ML-r2SCAN predicts that tetragonal B2SeS2 (I-4, No. 82) has a conduction-band effective mass of 0.4 m₀. ML-r2SCAN+rVV10 predicts that orthorhombic Ca9InSn3Cl25 (Pca21, No. 29) has a conduction-band effective mass of 2.2 m₀. ML-r2SCAN+rVV10 predicts that tetragonal Cs2NpI5Cl (I4mm, No. 107) has a conduction-band effective mass of 11 m₀. ML-r2SCAN gives 1:2 ordered perovskite Ba3CoTa2O9 a conduction-band effective mass of 1.2 m₀. ML-r2SCAN predicts that rhombohedral Y14H3O14F11 (R3, No. 146) has a conduction-band effective mass of 3 m₀. ML-r2SCAN predicts that monoclinic BaHf2F10 (C2/c, No. 15) has a conduction-band effective mass of 4 m₀. ML-r2SCAN+rVV10 predicts that RbCeZnSe3 (Cc) has a conduction-band effective mass of 27 m₀. ML-r2SCAN gives rhombohedral KRbY2Sn8S20 (R-3, No. 148) a conduction-band effective mass of 0.5 m₀.